{"formula": "RbKCa2As2(001) surface", "sg": "P4mm", "xc": "ML-r2SCAN+rVV10", "surface energy σ [J/m²]": 0.3}
{"formula": "Sc3TiIr2Ga2", "sg": "Pn-3m", "case": "(110) surface", "xc": "ML-r2SCAN meta-GGA", "surface energy σ [J/m²]": 1.5}